Estimates for ideal, clean interfaces

Formula	Theory	Remark	Work of separation (WoS) [J/m2]
hexagonal Tl (10-11)/tetragonal Ba2ZnN2 (110)	estimated r2SCAN+rVV10	this method failed a lab check: work of separation	0.72